Estimates for ideal, clean interfaces

I4/mcm CoSn2(110) on Pa-3 PdSb2(100); surrogate r2SCAN+rVV10; work of separation: 1.6 J/m²